crystal, symmetry, theory, imaginary part of the dielectric function at 633 nm
BaPdAs2, Fmm2, ML-r²SCAN, 10.4